Learned estimates of DFT results for known or invented materials (not calculations).

When the (100) RbSc3O5 surface (space group Pnma) is calculated with ML-r2SCAN, the energy of adsorption of H2O (r²SCAN meta-GGA) is -1.00 eV.